Neural-network predictions (not first-principles results)

We ran ML-r2SCAN+U shifted to the HSE06 gap on Gd$_5$Co$_3$Rh$_2$F$_{30}$ (R3m) and found that its estimated onset above band gap is 0.022 eV.

We ran ML-r2SCAN on TiV6Ni6 (P6/mmm) and found that its lowest plasma frequency is 2.30 eV.

When AgInTeS (Cc) is calculated with ML-r2SCAN+rVV10, the elastic constant (C33) is 65 GPa.

We ran ML-r2SCAN on Zn4SiPd3Pt4 (P-421m) and found that its absorption of a small sphere in water (400 to 700 nm) is 18.3 μm²/μm³.